Machine-learning estimates, not calculations

silicon carbide in P6_3mc, Cr–vacancy pair moving on the Si sublattice, 4H, q=-1 by ML-predicted r²SCAN => migration barrier 3.91 eV